Values estimated by a neural network (not calculations)

When monoclinic Y₆PtTe₂S₃ in C2/m is calculated with ML-HSE, the estimated band gap is 0.00 eV. We ran ML-HSE on tetragonal Tl₃Cu₂AlMo₄O₁₆ in I-42d and found that its estimated band gap is 2.91 eV. When orthorhombic Ti₂TcSe₆ (titanium technetium selenide) in Imm2 is calculated with ML-HSE, the estimated band gap is 0.29 eV. When rhombohedral Ga₂Al₃SeI₉ in R-3 is calculated with ML-HSE, the estimated band gap is 3.60 eV. When RbLi2TaSe4 in Ama2 is calculated with ML-HSE, the estimated band gap is 3.03 eV. We ran ML-HSE on monoclinic Ba₉FeAs₂SeS₅ in C2/c and found that its estimated band gap is 1.29 eV. When C8H22N2O7 in P21 is calculated with ML-HSE, the estimated band gap is 6.61 eV. When monoclinic LaYSc₂O₆ (lanthanum yttrium scandium oxide) in P2/m is calculated with ML-G0W0 with spin-orbit coupling, the estimated band gap is 6.03 eV. When monoclinic CrGeSe₄ in C2/m is calculated with ML-HSE, the estimated band gap is 0.00 eV. We ran ML-HSE on monoclinic LiNaPtF₅ (lithium sodium platinum fluoride) in C2/c and found that its estimated band gap is 2.68 eV. When orthorhombic Na₅BeO₂(CO₃) in Pmm2 is calculated with ML-HSE, the estimated band gap is 3.09 eV. We ran ML-HSE on Na5TcP4 in Pmmn and found that its estimated band gap is 1.20 eV. When Ba8Bi8O19 in C2/m is calculated with ML-HSE, the estimated band gap is 1.06 eV. We ran ML-HSE on monoclinic ordered SrTe₀.₂₅S₀.₇₅ in Pm and found that its estimated band gap is 2.54 eV. When monoclinic Ba₄FeTc₂O₁₂ (barium iron technetium oxide) in C2/m is calculated with ML-HSE, the estimated band gap is 0.70 eV. When monoclinic K₂H₃C₈S₂N₇ in P2₁/c is calculated with ML-HSE, the estimated band gap is 3.46 eV. We ran ML-HSE on La2PdO5 in I4/m and found that its estimated band gap is 1.44 eV. When trigonal Li₅MgZnAs₃ (lithium magnesium zinc arsenide) in P3m1 is calculated with ML-DD-RSH-CAM with spin-orbit coupling, the estimated band gap is 1.63 eV. When trigonal NbSn₃Bi₃Sb₂O₁₈ in P312 is calculated with ML-HSE, the estimated band gap is 3.27 eV. We ran ML-HSE on rhombohedral ordered Na₀.₇₅Li₀.₂₅FeO₃ in R-3 and found that its estimated band gap is 2.55 eV. We ran ML-HSE on triclinic RbLi₆La₄Ti₃SbO₁₈ in P-1 and found that its estimated band gap is 4.72 eV. When monoclinic Y₆C₂Cl₇ in C2/m is calculated with ML-HSE, the estimated band gap is 0.00 eV. When Ca3Dy6Cd6Sb2Te3O24 in P212121 is calculated with ML-HSE (remark: 4f levels left out), the estimated band gap is 2.77 eV. We ran ML-HSE on BaCaSbBr in Pmm2 and found that its estimated band gap is 1.42 eV. We ran ML-HSE on trigonal Cs₂LiAlH₆ (cesium lithium aluminum hydride) in P-3m1 and found that its estimated band gap is 3.73 eV. When Y2Mg3P4 in R-3m is calculated with ML-HSE, the estimated band gap is 1.10 eV. We ran ML-HSE on K3Np3HfS8 in R-3m and found that its estimated band gap is 1.02 eV. We ran ML-HSE on tetragonal Ra₂Sr₂Sb₂S in I4/mmm and found that its estimated band gap is 1.20 eV. We ran ML-HSE on CaMnTeRhO7 in P312 and found that its estimated band gap is 1.95 eV. We ran ML-HSE on monoclinic MoSbS₄ in P2₁/c and found that its estimated band gap is 1.10 eV. When trigonal Fr₃HI₂ in P-3m1 is calculated with ML-HSE, the estimated band gap is 3.59 eV. When cubic LaCoGa₂ intermetallic in Fm-3m is calculated with ML-HSE, the estimated band gap is 0.00 eV.